For comparison, Dy3Ge3PO13 has an ML-estimated elastic stiffness constant C12 of 260 GPa.